Within ML-r2SCAN+SOC, triclinic Rb₄BiH₂S in P1̄, no. 2 is found to have a spin-orbit-induced spin splitting in the valence band of 0.00 meV.
BeLa2ZnS5 in I4/mcm was studied in ML-r2SCAN+SOC, where its spin-orbit-induced spin splitting in the valence band equals 0.00 meV.
Within ML-r2SCAN+SOC, rhombohedral BaMnSe₂ in R3m, no. 160 is found to have a spin-orbit-induced spin splitting in the valence band of 0.08 meV.
monoclinic Rb₄Cs₂Be₂O₅ in C2/m, no. 12 was studied in ML-r2SCAN+SOC, where its spin-orbit-induced spin splitting in the valence band equals 0.00 meV.
trigonal DyLuTeO₆ in P3̄1c, no. 163 was studied in ML-r2SCAN+SOC, where its spin-orbit-induced spin splitting in the valence band equals 0.00 meV.
orthorhombic La₂ZrPo₅ in Pnma, no. 62 was studied in ML-r2SCAN+SOC, where its spin-orbit-induced spin splitting in the valence band equals 0.00 meV.
Within ML-r2SCAN+SOC, Sr3Al8Ge6Se24O3 in P21 is found to have a spin-orbit-induced spin splitting in the valence band of 2.60 meV.
tetragonal NaLi₂B₉H₉O₉ in I4̄2m, no. 121 was studied in ML-r2SCAN+SOC, where its spin-orbit-induced spin splitting in the valence band equals 0.00 meV.
Within ML-r2SCAN+SOC, LaAgOTe in P4/nmm is found to have a spin-orbit-induced spin splitting in the valence band of 0.00 meV.
triclinic ordered Ga₁.₅Al₁.₅O₄ in P1̄, no. 2 was studied in ML-r2SCAN+SOC, where its spin-orbit-induced spin splitting in the valence band equals 0.00 meV.
Within ML-r2SCAN+SOC, ZnZr(BO3)2 in R-3 is found to have a spin-orbit-induced spin splitting in the valence band of 0.00 meV.
cubic KMgH₃ in Pm3̄m, no. 221 was studied in ML-r2SCAN+SOC, where its spin-orbit-induced spin splitting in the valence band equals 0.00 meV.
LiAlSe2 in R32 was studied in ML-r2SCAN+SOC, where its spin-orbit-induced spin splitting in the valence band equals 7.66 meV.
Within ML-r2SCAN+SOC, orthorhombic ordered Ga₀.₂₅Al₀.₇₅Sb in Pmn2₁, no. 31 is found to have a spin-orbit-induced spin splitting in the valence band of 0.00 meV.
Within ML-r2SCAN+SOC, cubic Ag₃InTiS₄ in P4̄3m, no. 215 is found to have a spin-orbit-induced spin splitting in the valence band of 0.10 meV.
triclinic C₁₄H₇F₄NO in P1̄, no. 2 was studied in ML-r2SCAN+SOC, where its spin-orbit-induced spin splitting in the valence band equals 0.00 meV.